Rough figures, taken from calculations and perturbed at random

Calculations on Cuᵢ diffusion in tetragonal titanium dioxide (I4₁/amd, no. 141) (anatase, 2+ charge state, unpaired electrons: 1) with approximate r2SCAN meta-GGA yield a migration barrier for 3D diffusion of 0.46 eV. Calculations on Tiᵢ diffusion in monoclinic gallium oxide (C2/m, no. 12) (β-phase, 2+ charge state) with approximate HSE06 hybrid DFT (remark: In r2SCAN a form with the displaced host atom further from the guest, or the host further rearranged, lies up to 0.2 eV below the lowest compact form; In r2SCAN, at the highest saddle, a mostly filled level lies 0.21 eV above the host's conduction edge, so with that method's gap the defect may not hold this charge there; The program warned of excitonic_instability at the lowest form or on the highest hop, so an electronic state may not be the lowest; At the highest saddle the closed shell isn't the lowest electronic state) yield a migration barrier along [0 0 1] of 1.86 eV.